Machine-learning estimates, not calculations

hafnium oxide (HfO<sub>2</sub>) [Pca2<sub>1</sub>, orthorhombic], Lu<sub>Hf</sub>-B<sub>Hf</sub> by estimated HSE06 -> binding energy of the complex (isolated defects minus complex) for Fermi level at the host's own trapped hole's level 0.98 eV
disilicon dinitride oxide (Si<sub>2</sub>N<sub>2</sub>O) [Cmc2<sub>1</sub>, orthorhombic], Vac<sub>O</sub>-Cl<sub>N</sub> by ML-HSE06 -> binding energy of the complex (isolated defects minus complex) for Cl<sub>N</sub> (q = +1) + Vac<sub>O</sub> (q = 0) -> (Cl<sub>N</sub>-Vac<sub>O</sub>) (q = +1) 0.97 eV
zinc-blende ZnS [F-43m, cubic], Zn<sub>i</sub>-Ba<sub>Zn</sub> by ML-estimated HSE06 -> binding energy of the complex (isolated defects minus complex) for Ba<sub>Zn</sub> (q = 0) + Zn<sub>i</sub> (q = 0) -> (Ba<sub>Zn</sub>-Zn<sub>i</sub>) (q = 0) 0.25 eV
zinc-blende cadmium telluride [F-43m, cubic], Vac<sub>Cd</sub>-Hf<sub>Cd</sub> by ML-estimated HSE06 -> binding energy of the complex (isolated defects minus complex) for neutral pair from neutral constituents 3.1 eV
cubic indium oxide, Y<sub>In</sub>-Lu<sub>In</sub> by surrogate HSE06 -> binding energy of the complex (isolated defects minus complex) for Fermi level in the middle of the gap 0.01 eV
monoclinic zirconia, Cl<sub>i</sub>-K<sub>Zr</sub> by estimated HSE06 -> binding energy of the complex (isolated defects minus complex) for K<sub>Zr</sub> (q = -1) + Cl<sub>i</sub> (q = +1) -> (K<sub>Zr</sub>-Cl<sub>i</sub>) (q = 0) 1.26 eV
2H-tungsten diselenide, Vac<sub>Se</sub>-Si<sub>Se</sub> by estimated HSE06 -> binding energy of the complex (isolated defects minus complex) for Si<sub>Se</sub> (q = -2) + Vac<sub>Se</sub> (q = 0) -> (Si<sub>Se</sub>-Vac<sub>Se</sub>) (q = -2) 0.25 eV
4H-silicon carbide, Vac<sub>Si</sub>-F<sub>Si</sub> by surrogate HSE06 -> binding energy of the complex (isolated defects minus complex) for F<sub>Si</sub> (q = +1) + Vac<sub>Si</sub> (q = -1) -> (F<sub>Si</sub>-Vac<sub>Si</sub>) (q = 0) 2.13 eV